Estimates for ideal, clean interfaces

| Compound | Theory | Remark | Work of separation [J/m²] |
|---|---|---|---|
| Li(110)/matlockite-type LaOCl(001) | ML-estimated r²SCAN+rVV10 | this method failed a lab check: a work of adhesion's change between two substrates | 0.46 |
| Ni(111)/N-terminated ε-Fe2N-type Ta2N(0001) | ML-estimated r²SCAN+rVV10 | this method has passed no lab check, and failed one on pairs that react | 3.09 |
| film of YZn(110) on Ti3B4(001) | ML-estimated r²SCAN+rVV10 | - | 2.55 |
| film of NdCd(100) on HfSiO4(101) | ML-estimated r²SCAN+rVV10 | this method failed a lab check: work of separation | 2.07 |